ML estimates for materials that may not exist.

Q: What does ML-r2SCAN with HSE06 band edges give for titanium monoboride/diamond(100) (remark: this method failed a lab check)?
A: The Schottky barrier height for electrons is 3.86 eV.

Task: estimate the ML-r2SCAN with HSE06 band edges result for HfOs on AlAs(110) (remark: this method failed a lab check).
Answer: Schottky barrier height for electrons 0.70 eV

Task: estimate the ML-r2SCAN with HSE06 band edges result for MgLa/O-terminated diamond(111) (remark: this method failed a lab check).
Answer: Schottky barrier height for electrons 4.33 eV

Q: What does ML-r2SCAN with HSE06 band edges give for CaSn₃/4H-SiC(0001) (remark: this method failed a lab check)?
A: The Schottky barrier height for electrons is 1.40 eV.

Task: estimate the ML-r2SCAN with HSE06 band edges result for ZrIr₂/cadmium sulfide (101̄0) (remark: this method failed a lab check).
Answer: Schottky barrier height for electrons 0.05 eV

Task: estimate the ML-r2SCAN with HSE06 band edges result for VPt₃/cadmium sulfide (101̄0) (remark: this method failed a lab check).
Answer: Schottky barrier height for electrons 0.26 eV

Task: estimate the ML-r2SCAN with HSE06 band edges result for Re₂P/diamond(110) (remark: this method failed a lab check).
Answer: Schottky barrier height for electrons 4.40 eV

Task: estimate the ML-r2SCAN with HSE06 band edges result for TiRe on GaN(10-10) (remark: this method failed a lab check).
Answer: Schottky barrier height for electrons 0.65 eV

Q: What does ML-r2SCAN with HSE06 band edges give for chromium diboride/AlGaN₂(101̄0) (remark: this method failed a lab check)?
A: The Schottky barrier height for electrons is 1.75 eV.

Task: estimate the ML-r2SCAN with HSE06 band edges result for hafnium disilicide/AlGaN₂(101̄0) (remark: this method failed a lab check).
Answer: Schottky barrier height for electrons 1.39 eV

Q: What does ML-r2SCAN with HSE06 band edges give for Pd₅In₃/zinc selenide (001) (remark: this method failed a lab check)?
A: The Schottky barrier height for electrons is 1.15 eV.

Task: estimate the ML-r2SCAN with HSE06 band edges result for LaIr₅/zinc selenide (001) (remark: this method failed a lab check).
Answer: Schottky barrier height for electrons 0.86 eV

Task: estimate the ML-r2SCAN with HSE06 band edges result for dicobalt silicide/AlGaN₂(101̄0) (remark: this method failed a lab check).
Answer: Schottky barrier height for electrons 1.88 eV

Q: What does ML-r2SCAN with HSE06 band edges give for Mo3Si on AlN(000-1) (remark: this method failed a lab check)?
A: The Schottky barrier height for electrons is 2.36 eV.

Q: What does ML-r2SCAN with HSE06 band edges give for rhenium diboride/germanium(100) (remark: this method failed a lab check)?
A: The Schottky barrier height for electrons is 0.56 eV.

Q: What does ML-r2SCAN with HSE06 band edges give for Pd₃P/6H-SiC(0001̄) (remark: this method failed a lab check)?
A: The Schottky barrier height for electrons is 0.87 eV.

Task: estimate the ML-r2SCAN with HSE06 band edges result for iron tetraboride/AlGaN₂(101̄0) (remark: this method failed a lab check).
Answer: Schottky barrier height for electrons 1.61 eV

Task: estimate the ML-r2SCAN with HSE06 band edges result for YIn₃/Ga₂AsP(001) (remark: this method failed a lab check).
Answer: Schottky barrier height for electrons 0.75 eV

Q: What does ML-r2SCAN with HSE06 band edges give for Mg on 3C-SiC(110) (remark: this method failed a lab check)?
A: The Schottky barrier height for electrons is 0.67 eV.

Task: estimate the ML-r2SCAN with HSE06 band edges result for hafnium diboride/silicon(111) (remark: this method failed a lab check).
Answer: Schottky barrier height for electrons 0.45 eV

Task: estimate the ML-r2SCAN with HSE06 band edges result for ScRh on InAlP2(001) (remark: this method failed a lab check).
Answer: Schottky barrier height for electrons 0.92 eV

Task: estimate the ML-r2SCAN with HSE06 band edges result for TaPd₃/F-terminated diamond(110) (remark: this method failed a lab check).
Answer: Schottky barrier height for electrons 0.78 eV

Q: What does ML-r2SCAN with HSE06 band edges give for Ti₃Pt₅/gallium nitride (0001̄) (remark: this method failed a lab check)?
A: The Schottky barrier height for electrons is 1.12 eV.

Task: estimate the ML-r2SCAN with HSE06 band edges result for V₂Ga₅/aluminum phosphide (001) (remark: this method failed a lab check).
Answer: Schottky barrier height for electrons 0.66 eV

Q: What does ML-r2SCAN with HSE06 band edges give for vanadium diantimonide/diamond(110) (remark: this method failed a lab check)?
A: The Schottky barrier height for electrons is 4.13 eV.

Task: estimate the ML-r2SCAN with HSE06 band edges result for ditungsten boride/zinc oxide (101̄0) (remark: this method failed a lab check).
Answer: Schottky barrier height for electrons -0.10 eV

Task: estimate the ML-r2SCAN with HSE06 band edges result for Sc₃RuC₄/silicon(100), with As segregation (remark: this method failed a lab check).
Answer: Schottky barrier height for electrons 0.19 eV

Task: estimate the ML-r2SCAN with HSE06 band edges result for trimolybdenum silicide/3C-SiC(110) (remark: this method failed a lab check).
Answer: Schottky barrier height for electrons 0.54 eV

Q: What does ML-r2SCAN with HSE06 band edges give for NbRh on ZnO(10-10) (remark: this method failed a lab check)?
A: The Schottky barrier height for electrons is -0.15 eV.

Q: What does ML-r2SCAN with HSE06 band edges give for molybdenum monoboride/6H-SiC(0001) (remark: this method failed a lab check)?
A: The Schottky barrier height for electrons is 0.97 eV.

Q: What does ML-r2SCAN with HSE06 band edges give for titanium diantimonide/zinc oxide (0001̄) (remark: this method failed a lab check)?
A: The Schottky barrier height for electrons is 0.24 eV.

Task: estimate the ML-r2SCAN with HSE06 band edges result for YIr₂/silicon(111) (remark: this method failed a lab check).
Answer: Schottky barrier height for electrons 0.54 eV